Estimates, from a fitted model

Columns: ML-estimated band gap [electron volts]; ML-estimated thermal conductivity λ [W/(cm K)]; ML-estimated melting point [K]
WI4O15 (Pbcn) 3.2 0.0190 635
Li₀.₁Ag₀.₄GePb₁.₇₅S₄ 1.9 0.0052 1010
RbGdCdS3 3.4 0.0125 1448
Cs₃As₂I₉ 2.0 0.00317 810
NiO₀.₉₄F₀.₀₆ 3.8 0.178 2117
cubic Ba₂YNb₀.₄Ta₀.₆O₆ (Fm-3m) 4.0 0.0279 2671
Li₂PtN₂ 1.4 0.115 1231
Cs3Al3Si7Se20 2.9 0.0071 1042
AgTb(PS₃)₂ 2.4 0.0125 1153
Ir₀.₂Ni₀.₈P₂ 0.41 0.116 1526
BrCeO 3.1 0.0246 1798
Rb₀.₅Li₀.₅MnAsO₄ 3.5 0.0192 1301
FeGdB₂O₆ 2.9 0.074 1591
EuSnS₃ 1.4 0.0117 1282
Ga₁.₆Al₀.₄S₃ 3.3 0.0176 1347
Ce0.1Y1.9O3 5.5 0.072 2598